Machine-learned estimates follow: all values approximate what the named method would give, and none is a calculation or measurement. Some random noise has been added.

This section concerns S on Si's site next to interstitial Ti in diamond cubic Si (Fd-3m), whose binding energy (positive if they attract) (between neutral defects) in estimated HSE06 is 0.8 eV.
For the film-substrate work of separation (including relaxation, with the impurity remaining on the surface where it is more stable) of the Co (0001)-on-SrO-terminated SrTiO3 (001) (cubic perovskite structure) interface carrying Cl at a dose of 4.0e14 cm^-2 (remark: not checked against measurements), estimated r2SCAN yields about 0.2 J/m2.
Estimated r2SCAN predicts the work of adhesion (energy per area to part the interface into relaxed surfaces, leaving the impurity where the energy is lower) for Rh (111) on ThO2 (111) (fluorite structure) with N at a coverage of 0.67 ML where the two meet (remark: not checked against measurements) to be 0.79 J/m2.
For HfO2 (111) (baddeleyite structure) coated with Ir (111), with a sheet density of 1.1e15 O atoms per cm² at the boundary (remark: this method failed a lab check: a work of adhesion's change between two substrates), the estimated r2SCAN+rVV10 relaxed work of adhesion is about 0.7 J/m2.
Method: estimated r2SCAN; property: solute segregation energy (energy with the dopant at its preferred interface site less that with it in the semiconductor); structure: a substitutional In atom located at the Si (001)/a-Sn0.6Zn0.4O1.6 boundary (remark: an idealized interface; a learned potential made the glass); value: about -0.7 eV.
Going by estimated HSE06, the E$_{bind}$ for neutral pair from neutral constituents (positive if bound) for the complex formed by substitutional Cu and substitutional Ba in Si-I should be 1.9 eV.
